Estimates from a network trained on simulations for real and hypothetical materials (not first-principles results)

Ca5LaGa6 (No. 71) by ML-r2SCAN => elastic stiffness constant C33 79 GPa
La(001) coating on La-ended La2SiO5(010) by ML-r2SCAN+rVV10 => interface distance d_int 1.96 Å